Machine-learning estimates, not calculations

| formula | symmetry | system | functional | result |
|---|---|---|---|---|
| β-Ga2O3 | C2/m | Si on Ga's site next to interstitial K | estimated HSE06 | binding energy Eb (Si_{Ga}⁺¹ + Kᵢ⁺¹ -> (Si_{Ga}-Kᵢ)⁺², positive means attraction) -0.36 eV |
| β-silicon nitride | - | complex formed by an interstitial O atom and an Al dopant on a Si site | estimated HSE06 | binding energy Eb (neutral pair from neutral constituents, positive means attraction) 0.73 eV |
| monoclinic hafnium oxide | - | complex formed by an interstitial Mn atom and a Zr dopant on a Hf site | estimated HSE06 | binding energy Eb (Zr_{Hf}⁰ + Mnᵢ⁺² -> (Zr_{Hf}-Mnᵢ)⁺², positive means attraction) 0.07 eV |
| aluminum nitride (AlN) | - | complex formed by an O dopant on a N site and an O dopant on a N site | estimated HSE06 | binding energy Eb (O_{N}⁻¹ + O_{N}⁻¹ -> (O_{N}-O_{N})⁻², positive means attraction) 0.33 eV |
| quartz (silica) | P3₂21 | complex formed by a Se dopant on an O site and a K dopant on a Si site | ML-estimated HSE06 | binding energy Eb (neutral pair from neutral constituents, positive means attraction) 4.45 eV |
| 4H-silicon carbide | - | complex formed by an interstitial H atom and a Zn dopant on a Si site | ML-HSE06 | binding energy Eb (Zn_{Si}⁻¹ + Hᵢ⁺¹ -> (Zn_{Si}-Hᵢ)⁰, positive means attraction) 1.68 eV |
| alpha-Al2O3 | R-3c | Ca on Al's site next to interstitial Li | surrogate HSE06 | binding energy Eb (Ca_{Al}⁻¹ + Liᵢ⁻¹ -> (Ca_{Al}-Liᵢ)⁻², positive means attraction) 0.18 eV |
| wurtzite GaN | P63mc | Be on Ga's site next to interstitial N | estimated HSE06 | binding energy Eb (neutral pair from neutral constituents, positive means attraction) 3.18 eV |
| InGaZnO4 | P2/m | Al on Ga's site next to Mg on Ga's site, an ordered alloy | ML-estimated HSE06 | binding energy Eb (Al_{Ga}⁰ + Mg_{Ga}⁰ -> (Al_{Ga}-Mg_{Ga})⁰, positive means attraction) 0.06 eV |
| cubic scandium oxide | - | complex formed by an interstitial N atom and a Zr dopant on a Sc site | ML-HSE06 | binding energy Eb (Zr_{Sc}⁺¹ + Nᵢ⁻³ -> (Zr_{Sc}-Nᵢ)⁻², positive means attraction) 1.39 eV |
| monoclinic zirconia | - | complex formed by a W dopant on a Zr site and a Ta dopant on a Zr site | estimated HSE06 | binding energy Eb (neutral pair from neutral constituents, positive means attraction) 0.14 eV |
| ordered Hf₀.₅Zr₀.₅O₂ | Pc | complex formed by a Cd dopant on a Hf site and an Al dopant on a Zr site, atomically ordered alloy | ML-predicted HSE06 | binding energy Eb (Al_{Zr}⁰ + Cd_{Hf}⁻¹ -> (Al_{Zr}-Cd_{Hf})⁻¹, positive means attraction) 1.08 eV |
| rutile titanium dioxide | - | complex formed by an interstitial Li atom and a Li dopant on a Ti site | ML-estimated HSE06 | binding energy Eb (Li_{Ti}⁻³ + Liᵢ⁺¹ -> (Li_{Ti}-Liᵢ)⁻², positive means attraction) 0.42 eV |
| silicon (Si) | - | complex formed by a Si self-interstitial and N on a lattice site | ML-estimated HSE06 | binding energy Eb (N_{Si}⁻¹ + Siᵢ⁰ -> (N_{Si}-Siᵢ)⁻¹, positive means attraction) 3.81 eV |
| gallium phosphide (GaP) | - | complex formed by a Se dopant on a P site and a Mn dopant on a Ga site | ML-HSE06 | binding energy Eb (Mn_{Ga}⁻² + Se_{P}⁺¹ -> (Mn_{Ga}-Se_{P})⁻¹, positive means attraction) 1.2 eV |
| CuAu-type In₀.₅Ga₀.₅As | - | complex formed by a Zn dopant on a Ga site and an Al dopant on an In site, atomically ordered alloy | ML-predicted HSE06 | binding energy Eb (Al_{In}⁰ + Zn_{Ga}⁻¹ -> (Al_{In}-Zn_{Ga})⁻¹, positive means attraction) -0.01 eV |
| cubic indium oxide | - | complex formed by an interstitial Cu atom and a C dopant on an In site | surrogate HSE06 | binding energy Eb (C_{In}⁺¹ + Cuᵢ⁺¹ -> (C_{In}-Cuᵢ)⁺², positive means attraction) 1.02 eV |
| rutile SnO2 | P42/mnm | Na on Sn's site next to Sr on Sn's site | ML-estimated HSE06 | binding energy Eb (neutral pair from neutral constituents, positive means attraction) 2.29 eV |